{"formula": "SnAlAgS₄", "sg": "I4̄, #82", "case": "point defect Vac(Sn)", "xc": "ML-r²SCAN with HSE06 band edges", "remark": "further charges may be stable", "transition level above valence band (0/-1) [eV]": 1.76}
{"formula": "Rh₂PtNi₆Y₅(110)", "sg": "Fm3̄m, #225", "xc": "ML-r²SCAN", "work function [eV]": 3.34}